Predictions of a model fitted to DFT (not calculations).

ML-r2SCAN+rVV10 run on Na3GdF3Cl3 (R3) finished: bulk modulus = 36 GPa
ML-DFT-r2SCAN run on GdSiO4Br (P-1), T = 300 K finished: isotopically pure lattice thermal conductivity = 1.9 W/(m K)
ML-r2SCAN+rVV10 run on TlGe3Pb10Br2Cl25 (P-1) finished: mean electron mass = 1.0 m_e
an ML model of the study of a defect (r2SCAN, against HSE06's band edges) run on TlAgS (Pnma), H interstitial (H(i)) (remark: further charges may be stable) finished: defect's formation energy in mid-gap, under the growth that favours it = 1.2 eV